Estimates for ideal, clean interfaces

At the surrogate r2SCAN+rVV10 level, Nb(110) bonded to MoB(110) (remark: this method has passed no lab check, and failed one on pairs that react) shows an interface separation energy of 4.36 J/m².

According to surrogate r2SCAN+rVV10, Pm-3m TmTl(111) on P63/mmc Li3As(10-10) (remark: this method failed a lab check: work of separation) has a work of separation per unit area of 1.17 J/m².

According to surrogate r2SCAN+rVV10, F-43m BAs(111)B on R-3m CuRhO2(10-14) has a work of separation per unit area of 3.08 J/m².

According to surrogate r2SCAN+rVV10, a P-6m2 TaN(10-11)/Pnma Ni2Si(100) junction has a work of separation per unit area of 4.52 J/m².

According to surrogate r2SCAN+rVV10, a Pm-3m Na3OCl(110)/I-42d SiO2(100) junction has a work of separation per unit area of 1 J/m².

According to surrogate r2SCAN+rVV10, an Im-3m Na(110)/Pm-3m LaMg(110) junction has a work of separation per unit area of 0.79 J/m².

At the surrogate r2SCAN+rVV10 level, Fm-3m LaMg3(100) on P-6m2 TaN(10-10) shows a work of separation per unit area of 2.26 J/m².

According to surrogate r2SCAN+rVV10, I-42d CdSiAs2(101) on P63mc InN(11-20) has a work of separation per unit area of 0.69 J/m².

According to surrogate r2SCAN+rVV10, a Fm-3m Th(111)/Fm-3m MgO(100) junction (remark: this method failed a lab check: work of separation) has a work of separation per unit area of 0.84 J/m².

At the surrogate r2SCAN+rVV10 level, a Pnma Rb2ZnCl4(011)/P4/nmm BaHI(001) junction shows a work of separation per unit area of 0.22 J/m².

At the surrogate r2SCAN+rVV10 level, a Fd-3m TiW(110) [bcc (110)]/Pm-3m MgAg(100) junction shows a work of separation per unit area of 2.7 J/m².

At the surrogate r2SCAN+rVV10 level, a P6_3mc PbI2(0001)/I4/m Ga2Te5(100) junction shows a work of separation per unit area of 0.17 J/m².

According to surrogate r2SCAN+rVV10, a Fm-3m Co2MnGa(100)/C2/m Al2O3(100) junction (remark: this method failed a lab check: work of separation) has a work of separation per unit area of 1.12 J/m².

According to surrogate r2SCAN+rVV10, a R3m NiS(10-11)/P2_1/c MoO2(10-1) junction has a work of separation per unit area of 1.46 J/m².

At the surrogate r2SCAN+rVV10 level, a Pm-3m HoRh(110)/I4/mcm Co2B(101) junction shows a work of separation per unit area of 3.78 J/m².

According to surrogate r2SCAN+rVV10, a Fd-3m YPt2(100)/Fm-3m HoTe(100) junction has a work of separation per unit area of 2 J/m².

At the surrogate r2SCAN+rVV10 level, Fm-3m Rb2Se(111) on Cmc21 Si2N2O(010) shows a work of separation per unit area of 0.86 J/m².

According to surrogate r2SCAN+rVV10, an I4/mcm Nb5Si3(110)/Im-3 IrAs3(110) junction (remark: this method failed a lab check: work of separation) has a work of separation per unit area of 3.66 J/m².

At the surrogate r2SCAN+rVV10 level, Cmcm TiSi2(021) on Pnma GdScO3(100) (remark: this method failed a lab check: work of separation) shows a work of separation per unit area of 1.4 J/m².

According to surrogate r2SCAN+rVV10, Fm-3m Co2MnSi(111) on R-3m Ti8C5(0001) has a work of separation per unit area of 4.57 J/m².

At the surrogate r2SCAN+rVV10 level, a P-3m1 SnSe2(0001)/F-43m BAs(111)A junction shows a work of separation per unit area of 1.08 J/m².

At the surrogate r2SCAN+rVV10 level, a Cmce Ga(111)/R-3m KDyS2(10-14) junction (remark: this method failed a lab check: work of separation) shows a work of separation per unit area of 0.83 J/m².

According to surrogate r2SCAN+rVV10, a Fm-3m TaN(100)/R-3m PdCoO2(01-15) junction has a work of separation per unit area of 3 J/m².

At the surrogate r2SCAN+rVV10 level, a F-43m BAs(111)A/R-3 CrGeTe3(0001) junction shows a work of separation per unit area of 0.45 J/m².